Surrogate-model predictions for known or invented materials (not simulated directly):

Li₃PtCdAlSi₃ (#20), (011) surface plane by ML-r²SCAN -> ionisation energy 3.78 eV
Rh-Ga compound Rh₃Ga₅ (#2) by ML-GGA-PBEsol -> bulk resistivity at room temperature 43.4 μΩ cm